- ThMgLi2S4 [No. 121], H at an interstitial site (H_i): ML-r2SCAN+rVV10 with HSE06 band edges (remark: further charges may be stable) transition level above valence band (+1/0) 2.25 eV
- CdGeAsP [No. 24], substitutional Mn impurity at the Cd site (Mn_Cd): ML-r2SCAN with HSE06 band edges (remark: further charges may be stable) transition level above valence band (+1/0) 0.01 eV